{"compound": "ordered K₀.₅Na₀.₅CaCl₃", "space_group": "R3", "method": "ML-r2SCAN+rVV10 and r2SCAN", "largest clamped film e31f [C/m²]": 0.154}
{"compound": "GaScCd₂Se₅", "space_group": "Cmc2₁", "method": "ML-r2SCAN+rVV10 and r2SCAN", "largest clamped film e31f [C/m²]": 0.245}
{"compound": "Y₃LiNa₂Se₆", "space_group": "Imm2", "method": "ML-DFT (r2SCAN)", "largest clamped film e31f [C/m²]": 0.187}
{"compound": "AlGaZnTeSe₃", "space_group": "P1", "method": "ML-r2SCAN+rVV10 and r2SCAN", "largest clamped film e31f [C/m²]": 0.102}
{"compound": "AlGaTe₃", "space_group": "Cc", "method": "ML-r2SCAN+rVV10 and r2SCAN", "largest clamped film e31f [C/m²]": 0.144}
{"compound": "HgCu₂SiSeO₃", "space_group": "P3m1", "method": "ML-DFT (r2SCAN)", "largest clamped film e31f [C/m²]": 0.60}
{"compound": "stannite copper cadmium germanium sulfide", "method": "ML-DFT (r2SCAN)", "largest clamped film e31f [C/m²]": 0.286}
{"compound": "AlHgGd₃S₇", "space_group": "P6₃", "method": "ML-r2SCAN and HSE06", "largest clamped film e31f [C/m²]": 0.58}
{"compound": "CrK₃O₄H", "space_group": "P4̄3m", "method": "ML-DFT (r2SCAN)", "largest clamped film e31f [C/m²]": 0.287}
{"compound": "Ag2CuPO4", "space_group": "P1", "method": "ML-DFT (r2SCAN)", "largest clamped film e31f [C/m²]": 1.00}
{"compound": "K3VO4", "space_group": "Imm2", "method": "ML-DFT (r2SCAN)", "largest clamped film e31f [C/m²]": 0.55}
{"compound": "Ba2ScAlS5", "space_group": "Cmc21", "method": "ML-r2SCAN+rVV10 and r2SCAN", "largest clamped film e31f [C/m²]": 0.242}
{"compound": "MgMnTeO6", "space_group": "P312", "method": "ML-r2SCAN+U and HSE06", "largest clamped film e31f [C/m²]": 0.294}
{"compound": "ZnGaAlTeS3", "space_group": "P1", "method": "ML-r2SCAN+rVV10 and r2SCAN", "largest clamped film e31f [C/m²]": 0.178}
{"compound": "ordered Ba₀.₅Sr₀.₅Te₀.₅S₀.₅", "space_group": "R3m", "method": "ML-r2SCAN+rVV10 and r2SCAN", "largest clamped film e31f [C/m²]": 0.061}
{"compound": "Hf₂ZrO₆", "space_group": "Cm", "method": "ML-DFT (r2SCAN)", "largest clamped film e31f [C/m²]": 2.01}